| Crystal | Theory | Remark | Work of separation [J/m²] |
|---|---|---|---|
| hexagonal ruthenium(101̄0) on an orthorhombic Y₃TaO₇(010) substrate, coincidence cell 2 | ML-r2SCAN+rVV10 | this method failed a lab check | 1.36 |
| rhombohedral barium titanate (112̄0) on a cubic potassium bromide (110) substrate | ML-r2SCAN+rVV10 | this method failed a lab check | 0.58 |
| hexagonal lithium phosphide (0001) on a tetragonal Ta₃B₂(100) substrate | ML-r2SCAN+rVV10 | this method failed a lab check | 2.45 |
| rock-salt magnesium oxide (100) on a fcc copper(110) substrate, coincidence cell 2 | ML-r2SCAN+rVV10 | this method failed a lab check | 1.03 |
| P63/mmc C(0001) on P63/mmc Zr(0001) | ML-r2SCAN+rVV10 | this method failed a lab check | 1.75 |
| cubic cadmium sulfide (110) on a cubic silver phosphate (100) substrate | ML-r2SCAN+rVV10 | this method failed a lab check | 1.02 |
| monoclinic hafnium triselenide (101) on an orthorhombic magnesium orthosilicate (101) substrate | ML-r2SCAN+rVV10 | this method failed a lab check | 0.63 |
| bcc lithium(110) on a cubic ruthenium aluminide (100) substrate, coincidence cell 2 | ML-r2SCAN+rVV10 | this method failed a lab check | 3.10 |